Mn2FeNi5Sn2 (space group No. 139); ML-r²SCAN; formation energy: -0.15 eV per atom
Bi2Ge2S5 (space group No. 62); ML-r²SCAN+rVV10; formation energy: -0.33 eV per atom
ZrNpI2Br2 (space group No. 82); ML-r²SCAN+rVV10; formation energy: -1.32 eV per atom
La2ZnCu4Sn3 (space group No. 115); ML-r²SCAN; formation energy: -0.47 eV per atom